Surrogate-model predictions

We ran estimated HSE06 on carbon substituting for aluminum complexed with beryllium substituting for aluminum in alpha-Al₂O₃ (R-3c, #167) and found that its binding energy Eb for (Be_Al-C_Al)[3+] formed from Be_Al[1+] + C_Al[2+] (energy cost of separating the pair) is 0.58 eV.
When Ga on C's site next to interstitial C in 4H-SiC (P63mc) is calculated with surrogate HSE06, the binding energy Eb for (Ga_C-Cᵢ)[1+] formed from Ga_C[0] + Cᵢ[1+] (energy cost of separating the pair) is 2.28 eV.
We ran ML-HSE06 on an interstitial carbon atom complexed with beryllium substituting for germanium in rutile GeO₂ and found that its binding energy Eb for Fermi level in the middle of the gap (energy cost of separating the pair) is 4.64 eV.
We ran ML-estimated HSE06 on silicon substituting for oxygen complexed with magnesium substituting for hafnium in monoclinic HfO₂ and found that its binding energy Eb for neutral pair from neutral constituents (energy cost of separating the pair) is 5.55 eV.
When an interstitial nitrogen atom complexed with barium substituting for tin in tetragonal rutile O₂Sn is calculated with ML-HSE06, the binding energy Eb for (Ba_Sn-Nᵢ)[2+] formed from Ba_Sn[0] + Nᵢ[2+] (energy cost of separating the pair) is 1.7 eV.
We ran ML-HSE06 on germanium substituting for indium complexed with arsenic substituting for indium in bixbyite In₂O₃ and found that its binding energy Eb for Fermi level at the host's own trapped hole's level (energy cost of separating the pair) is -0.34 eV.
When an interstitial sodium atom complexed with rhenium substituting for silicon in α-quartz O₂Si is calculated with ML-HSE06, the binding energy Eb for neutral pair from neutral constituents (energy cost of separating the pair) is 2.84 eV.
We ran ML-predicted HSE06 on interstitial Ga next to interstitial Mn in wurtzite GaN (P63mc) and found that its binding energy Eb for (Gaᵢ-Mnᵢ)[2+] formed from Gaᵢ[1+] + Mnᵢ[1+] (energy cost of separating the pair) is 0.78 eV.
When Zr on Al's site next to interstitial Be in wurtzite AlN (P63mc) is calculated with ML-estimated HSE06, the binding energy Eb for (Zr_Al-Beᵢ)[0] formed from Zr_Al[0] + Beᵢ[0] (energy cost of separating the pair) is 1.05 eV.
We ran ML-estimated HSE06 on an interstitial nitrogen atom complexed with substitutional silver in diamond cubic Si (Fd-3m, #227) and found that its binding energy Eb for (Ag_Si-Nᵢ)[1−] formed from Ag_Si[1−] + Nᵢ[0] (energy cost of separating the pair) is 1.47 eV.
When Ag on Hf's site next to Cd on Zr's site in HfZrO4 (Pc) (an ordered alloy) is calculated with ML-predicted HSE06, the binding energy Eb for (Ag_Hf-Cd_Zr)[5−] formed from Ag_Hf[3−] + Cd_Zr[2−] (energy cost of separating the pair) is -0.65 eV.
When an interstitial vanadium atom complexed with an interstitial vanadium atom in c-BN is calculated with ML-predicted HSE06, the binding energy Eb for (vanadiumᵢ-vanadiumᵢ)[1−] formed from vanadiumᵢ[1−] + vanadiumᵢ[0] (energy cost of separating the pair) is 2.8 eV.